Predictions of a model fitted to DFT for possibly hypothetical materials (not simulated directly)

ZnGaGe4 (P-3) | ML-DFT (r2SCAN) | electron-phonon resistivity at 300 K: 47 μΩ·cm
orthorhombic Sr3Mg3HgGe3 (No. 35) | ML-DFT-PBEsol | electron-phonon resistivity at 300 K: 84 μΩ·cm
Hf3Ir2N (Immm) | ML-DFT (r2SCAN) | electron-phonon resistivity at 300 K: 43 μΩ·cm
orthorhombic K3Au3Tl2 (No. 63) | ML-DFT (r2SCAN) | electron-phonon resistivity at 300 K: 88 μΩ·cm